* HfP2O7 in P212121, P vacancy, in the growth that favours it most: ML-r2SCAN with HSE06 band edges (remark: further charges may be stable) energy of defect formation with the Fermi level at the gap centre 6.21 eV
* orthorhombic Te₂MgRh₄As₃ in Pmmm, orthorhombic: ML-r2SCAN unscreened plasma frequency 3.18 eV
* tetragonal TiC₈H₁₆S₄Br in I4, tetragonal: ML-r2SCAN+rVV10 electron effective mass 17.1 m_0
* tetragonal TcCoGe₄ in I4/mcm, tetragonal, (110) slab: ML-r2SCAN workfunction 4.64 eV